Rough figures, taken from calculations and perturbed at random.

Note on a solid solution of yttrium in copper at a temperature of 450 K: segregation energy at the deepest site with approximate DFT-r2SCAN is about -1.70 eV.
Within the approximate DFT-r2SCAN approximation, the segregation energy at the deepest site for a solid solution of aluminum in copper at a temperature of 850 K takes the value -0.37 eV.
Going by approximate DFT-r2SCAN, the segregation energy at the deepest site for a solid solution of rhodium in molybdenum at a temperature of 400 K should be about -1.8 eV.
The approximate DFT-r2SCAN result for the segregation energy at the deepest site of a solid solution of iridium in molybdenum at a temperature of 550 K is -1.72 eV.
The entry for sulfur in hexagonal close-packed cobalt at 700 K records the approximate DFT-r2SCAN segregation energy at the deepest site as -0.29 eV.
Here the segregation energy at the deepest site for iodine in hexagonal close-packed cobalt at 700 K is given by approximate DFT-r2SCAN as -0.64 eV.
For a system consisting of Ru in Ag at 450 K, the approximate DFT-r2SCAN segregation energy at the deepest site is about 0.4 eV.
The segregation energy at the deepest site for cadmium in hexagonal close-packed cobalt at 400 K, according to approximate DFT-r2SCAN, is -0.69 eV.
The table lists the approximate DFT-r2SCAN segregation energy at the deepest site for Si in Au at 750 K as -0.8 eV.
